Estimates, from a fitted model

compound | ML-estimated bandgap [electron volts]
Br₄Te [P31c]: 2.44
Cs2Y0.15Dy0.85Cu3Te4: 1.30
BaCdTe₂: 1.80
CsPSnS₄: 2.72
CaSn₂O₄: 2.77
CsLaBaSe₃: 3.08
Zn₀.₀₃Cd₀.₉₇TeSb₀.₀₁ [F-43m]: 1.51
P14AgSe2: 1.61
FeTl₂As₂S₅: 1.36
TlInTe3: 0.77
Na₀.₇₅Cs₀.₂₅CaAsO₄: 5.16
Na0.9Li0.1Ti2BiO6: 3.34
Cs2AgPS4: 2.77
Ca₁₀Ge₁₆(La₂O₁₇)₃: 4.98
Sr₃AsSe₄Br: 2.19
Ge₀.₇TePb₀.₃: 0.51